ML estimates for materials that may not exist

ML-r2SCAN shifted to the HSE06 gap run on Rb2CsSbF6 (space group R3) finished: RI at 589 nm = 1.6
ML-r2SCAN+rVV10 shifted to the HSE06 gap run on C5H8Cu2N4 (space group Pna21) finished: RI at 589 nm = 1.8
ML-r2SCAN shifted to the HSE06 gap run on BaHgO2Br (space group Cmcm) finished: RI at 589 nm = 2.1
ML-r2SCAN shifted to the HSE06 gap run on Gd3NbO7 (space group Pc) finished: RI at 589 nm = 2.1
ML-r2SCAN+rVV10 shifted to the HSE06 gap run on K2LiScBr6 (space group R3) finished: RI at 589 nm = 1.8
ML-r2SCAN+rVV10 shifted to the HSE06 gap run on C14H12N2O5S (space group P21) finished: RI at 589 nm = 1.9
ML-r2SCAN shifted to the HSE06 gap run on Na13Zr2Se3F33 (space group Cmc21) finished: RI at 589 nm = 1.5
ML-r2SCAN shifted to the HSE06 gap run on Ba9Sr3Al4N12 (space group Cmce) finished: RI at 589 nm = 2.7
ML-r2SCAN shifted to the HSE06 gap run on Sr3HfTa4O15 (space group P21) finished: RI at 589 nm = 2.1
ML-r2SCAN shifted to the HSE06 gap run on Ba3LaP6N3O27 (space group R3) finished: RI at 589 nm = 1.7
ML-r2SCAN shifted to the HSE06 gap run on Rb2Bi4Cu4S9 (space group C2/m) finished: RI at 589 nm = 3.7
ML-r2SCAN shifted to the HSE06 gap run on K2ZrO2Cl4 (space group I4/mmm) finished: RI at 589 nm = 1.7
ML-r2SCAN+U+rVV10 shifted to the HSE06 gap run on Rb5MnCl8 (space group Cmmm) finished: RI at 589 nm = 1.7
ML-r2SCAN+rVV10 shifted to the HSE06 gap run on GdMg3O2(SeO3)2I (space group Pmmn) finished: RI at 589 nm = 1.9
ML-r2SCAN shifted to the HSE06 gap run on BiScSnO5 (space group C2/c) finished: RI at 589 nm = 2.2
ML-r2SCAN+rVV10 shifted to the HSE06 gap run on C18H15FN2O2 (space group P-1) finished: RI at 589 nm = 1.9
ML-r2SCAN+U shifted to the HSE06 gap run on K2FeCl2F2 (space group C2/m) finished: RI at 589 nm = 1.6
ML-r2SCAN+U shifted to the HSE06 gap run on EuNiF5 (space group C2/c) finished: RI at 589 nm = 1.6
ML-r2SCAN shifted to the HSE06 gap run on Na3Be2Zn15Sb3O26 (space group P-4) finished: RI at 589 nm = 1.9
ML-r2SCAN+rVV10 shifted to the HSE06 gap run on C18H13N5 (space group P-1) finished: RI at 589 nm = 2.1
ML-r2SCAN shifted to the HSE06 gap run on Mn3In3TiSbO12 (space group P213) finished: RI at 589 nm = 2.1
ML-r2SCAN+rVV10 shifted to the HSE06 gap run on N22H28F2O9 (space group C2) finished: RI at 589 nm = 1.6
ML-r2SCAN+U shifted to the HSE06 gap run on Cr2Pb2O7 (space group C2/m) finished: RI at 589 nm = 2.6
ML-r2SCAN+rVV10 shifted to the HSE06 gap run on Eu3Te2I2 (space group C2/c) finished: RI at 589 nm = 2.5